Machine-learning estimates for materials that may not exist (not simulated directly).

Formula; Symmetry; Theory; Resistivity ρ at 300 K [micro-ohm cm]
V5WSi2; No. 115; ML-DFT (PBEsol); 72
Sr2LaAg6; Immm; ML-PBEsol with spin–orbit coupling; 29.0
Ni3VTe4; No. 215; ML-DFT (r2SCAN); 75
La2Ir2Au; No. 71; ML-DFT (r2SCAN); 52
Th3ZrC2; No. 6; ML-DFT (r2SCAN); 66
Ru2Ir2Cu; No. 164; ML-DFT (PBEsol); 10.1
MnFe14Si; P4/mmm; ML-DFT (r2SCAN); 31.6
La2Ni3Ga5; P4mm; ML-DFT (r2SCAN); 52
SiP2; Pa-3; ML-DFT (PBEsol); 19.0
Fe9GeC; No. 10; ML-DFT (r2SCAN); 43.8
UAl2InTe2; No. 160; ML-DFT (r2SCAN); 92
Dy2S3Si2; No. 12; ML-DFT (r2SCAN); 43.8
Al11TePd; No. 185; ML-DFT (r2SCAN); 16.6
SrPdIn2; No. 63; ML-DFT (r2SCAN); 20.6
Zr2Ti12In12Ge3N5; No. 160; ML-DFT (r2SCAN); 55
Zr4C3; No. 65; ML-DFT (PBEsol); 20.3